# Output of a DFT surrogate for possibly hypothetical materials

crystal  space group  system  method  ionization potential [eV]
CuMg2Ta2O8  P21/c  (10-1)-oriented surface, from the bulk band edges  ML-r²SCAN  6.63
ZnSb4O11  P-1  (01-1) surface, from the bulk band edges  ML-HSE  9.00
Tl2Zn2Pt3O9  R-3m  (0001)-oriented surface, from the bulk band edges  ML-HSE  5.44
K2ZnGeO4  I-4  (121)-oriented surface, from the bulk band edges  ML-r²SCAN  5.73